Compound & Functional & Remark & Valence offset (film less substrate) [eV] \\
\hline
c-BN (110)/tetragonal barium molybdate (001) interface & ML-r2SCAN+rVV10 with HSE06 band edges & - & 1.9 \\
rhombohedral ferric oxide (10-11)/rhombohedral RbSmSe2 (11-20) interface & ML-r2SCAN+rVV10 with HSE06 band edges & 4f levels left out & -1.5 \\
trigonal lanthanum oxide (0001)/cubic ScNiBi (110) interface & ML-r2SCAN+rVV10 with HSE06 band edges & - & -3.9 \\
rhombohedral zinc metagermanate (0001)/tetragonal PZT 50/50 (100) [perovskite (110)] interface, coincidence cell 2 & ML-r2SCAN+rVV10 with HSE06 band edges & - & -1.2 \\
P21/c La2SiO5(100) on R-3m MgAl2Se4(0001) & ML-r2SCAN+rVV10 with HSE06 band edges & - & -0.9 \\
orthorhombic tin monosulfide (100)/rhombohedral NaInSe2 (11-20) interface & ML-r2SCAN+rVV10 with HSE06 band edges & - & 1.1 \\
tetragonal CuBSe2 (101)/4H silicon carbide (11-20) interface & ML-r2SCAN+rVV10 with HSE06 band edges & - & 1.0 \\
chalcopyrite magnesium germanium phosphide (001)/hexagonal boron nitride (0001) interface, coincidence cell 2 & ML-r2SCAN+rVV10 with HSE06 band edges & - & 1.3 \\
tetragonal lead tetrafluoride (001)/cubic gallium arsenide (100) interface & ML-r2SCAN+rVV10 with HSE06 band edges & - & -3.6 \\
cubic barium zirconate (100)/P-AuBr (001) interface & ML-r2SCAN+rVV10 with HSE06 band edges & - & -0.2 \\
orthorhombic thallium fluoroberyllate (001)/α-BiTaO4 (010) interface & ML-r2SCAN+rVV10 with HSE06 band edges & - & -0.6 \\
orthorhombic Ba2ZnSb2 (010)/orthorhombic calcium zirconate (100) interface & ML-r2SCAN+rVV10 with HSE06 band edges & - & 4.1 \\
antiperovskite Na3OCl (110)/columbite magnesium niobate (100) interface & ML-r2SCAN+rVV10 with HSE06 band edges & - & 1.8 \\
F-43m YPtSb(110) on Cmcm Ta3N5(001) & ML-r2SCAN+rVV10 with HSE06 band edges & - & 2.1 \\
silicon carbide (110) [F-43m]/cubic barium zirconate (110) interface, coincidence cell 2 & ML-r2SCAN+rVV10 with HSE06 band edges & - & 2.3 \\
cubic barium telluride (100)/PbFCl-type barium hydride bromide (001) interface & ML-r2SCAN+rVV10 with HSE06 band edges & - & 1.5 \\